Estimated by a model fitted to DFT

## dihafnium silicide (101) deposited on RbHoO2(10-14)
ML-predicted r2SCAN+rVV10 results
remark: this method failed a lab check: work of separation
work of separation: 1.5 J/m2

## Mo3Ge(100) deposited on MgAg(100)
ML-predicted r2SCAN+rVV10 results
work of separation: 2.6 J/m2

## Ti2GaN(0001) deposited on molybdenum mononitride (10-11)
ML-predicted r2SCAN+rVV10 results
work of separation: 5.2 J/m2

## neodymium monotelluride (100) deposited on scandium diboride (10-11)
ML-predicted r2SCAN+rVV10 results
work of separation: 1.6 J/m2

## P43212 Y2Ge2O7(001) on Fm-3m NaBr(100)
ML-predicted r2SCAN+rVV10 results
work of separation: 0.5 J/m2

## interface between osmium(0001) and scheelite-structured strontium molybdate (001)
ML-predicted r2SCAN+rVV10 results
remark: this method failed a lab check: a work of adhesion's change between two substrates
work of separation: 0.9 J/m2

## yttrium monosilicide (010) deposited on MgPd(110)
ML-predicted r2SCAN+rVV10 results
work of separation: 2.1 J/m2

## TiGa3(101) deposited on dimolybdenum carbide (111)
ML-predicted r2SCAN+rVV10 results
work of separation: 4 J/m2